Values estimated by a neural network for materials that may not exist

Crystal & Symmetry & Method & Result \\
\hline
CO6Ta2 & C2/c & ML-r2SCAN & electron Frohlich coupling 3.1 \\
Cs2SnBaCl6 & P3121 & ML-r2SCAN+U+rVV10 & electron mass (in the ab plane) 1.1 m_e \\